Estimates, from a fitted model

Columns: ML-estimated band gap [eV]; ML-estimated thermal conductivity [W/(m K)]
Ge0.87Sn0.13O2 [P42/mnm], 4.42 30.5
Fe0.7Al0.3I3O9, 2.37 1.76
ZnGa4BaO8 [Fd-3m], 4.20 3.09
Ba₀.₉Ni₀.₁F₂, 6.38 2.26
TeS, 1.38 1.91
Ti₀.₇₅Si₀.₂₅O₂, 3.35 4.08
Sr₀.₀₈CaCu₀.₉₂O₂, 1.36 4.40
Zn₂MnMg₂As₂O₂, 1.44 2.46